ML estimates for real and hypothetical materials (not simulated directly).

crystal, theory, remark, n-type Schottky barrier [eV]
TiN (110)–WSi₂N₄ monolayer interface, ML-r2SCAN+rVV10 with HSE06 band edges, this method failed a lab check, 0.11
monolayer α-In2Se3 (octahedral In down) on Rh(110), ML-r2SCAN+rVV10 with HSE06 band edges, this method failed a lab check, -0.23